These calculated values have been blurred a little, so none is exact.

The approximate r²SCAN prediction for the barrier to long-range migration in three dimensions of Cl migration by the interstitial mechanism in GaAs (F-43m, zinc-blende, charge -1) is about 0.46 eV.
This section concerns F on O's site next to a vacancy of O in rutile TiO2 (P42/mnm) (remark: sensitive to the host's soft mode), whose pairing energy (energy cost of separating the pair) for neutral defects in approximate HSE is -0.22 eV.
If you need the change in the band offsets of Al$_{0.25}$Ga$_{0.75}$As relative to GaAs for Bi in place of As at the interface of Al0.25Ga0.75As on GaAs(001) (1.56×10¹⁴ per cm²), approximate r²SCAN gives 0.01 eV.
In approximate r²SCAN, the pairing energy (energy cost of separating the pair) for $\mathrm{La_{Zr}}^{+1}$ + $\mathrm{Sc_{Zr}}^{0}$ → ($\mathrm{La_{Zr}}$–$\mathrm{Sc_{Zr}}$)$^{+1}$ associated with the $\mathrm{La_{Zr}}$-$\mathrm{Sc_{Zr}}$ associate in baddeleyite (zirconium(IV) oxide) (remark: the host may rearrange around La_Zr–Sc_Zr(+1); a lower state of La_Zr–Sc_Zr(+1) may be missing; the host may rearrange around La_Zr(+1)) is about 1.2 eV.
With exchange and correlation described by approximate HSE, the (+2/+1) double donor level below the conduction band for La on Al's site next to Mg on Al's site in α-Al2O3 (R-3c) (remark: the host may rearrange around La_Al–Mg_Al(+1)) is about 7.7 eV.
Checked the approximate HSE E(Ge site, interior of Ge) − E(main interface site) for S substituting for Ge or Si at the Ge/Si(111) heterointerface (areal density 1.95 × 10¹⁴ cm⁻²) and got about 0.48 eV.
According to approximate r²SCAN+rVV10 with HSE06 band edges, the valence band step from the substrate to the film for the cubic C(100)/orthorhombic RuGa$_2$(010) heterojunction equals about -0.5 eV.
The predicted migration energy in the (0 0 1) plane for Be migration by the interstitial mechanism in MoS2 (P63/mmc, bulk 2H, charge +2), using approximate HSE, is about 1.4 eV.
In this work, the barrier to long-range migration in three dimensions for migration of the $\mathrm{Pt_{Ir}}$–$\mathrm{V_{Ir}}$ pair in iridium (Fm$\bar{3}$m, fcc) at the approximate r²SCAN level is 2.5 eV.
With the approximate HSE functional, the pairing energy (energy cost of separating the pair) for neutral defects for C on Si's site next to Mg on Si's site in β-Si3N4 (P63/m) works out to 2.35 eV.
System: the P-doped a-Ti$_{0.62}$(Si,Ge)0.38/Si$_{0.5}$Ge$_{0.5}$ interface (sample 2, dopant on Si site 3 in layer 2, coordination 1 Ti + 2 Ge + 2 Si); functional: approximate HSE06 + spin-orbit coupling; ΔE$_{seg}$ (bulk reference): -0.9 eV.
Approximate HSE06 (Ansatz, unrelaxed, k points: 2, spin orbit: False) | the Sb-doped a-Ti$_{0.50}$Si$_{0.50}$/Si contact (sample 14, dopant on Si site 1 in plane 5, with 4 Si neighbors) | ΔΦ$_{Bn}$ | -0.7 eV
The short answer is that the approximate HSE pairing energy (energy cost of separating the pair) for neutral defects for the $\mathrm{F_{O}}$-$\mathrm{H_{i}}$ associate in cubic scandium sesquioxide is about 3.9 eV.
The valence band step from the top layer to the bottom layer that approximate r²SCAN+rVV10 with HSE06 band edges assigns to ScOBr/MoSe$_2$ bilayer (remark: this method failed a lab check: barrier for holes) is about 2.93 eV.
For a system consisting of a film of VSn$_2$ on GaAs(110) (remark: this method failed its lab check), the approximate r²SCAN with HSE06 band edges φ$_{Bn}$ is about 1.05 eV.
Going by approximate HSE, the E(solute at interface) − E(solute in bulk In$_{0.5}$Ga$_{0.5}$As) for substitutional Bi on the As or P site at the In$_{0.5}$Ga$_{0.5}$As/InP(001) heterointerface (areal density 1.43 × 10¹⁴ cm⁻²) should be 0.03 eV.
The approximate HSE value of the (0/-1) acceptor level below the conduction band for Y on Al's site next to Zn on Al's site in wurtzite AlN (P63mc) is about 4.6 eV.
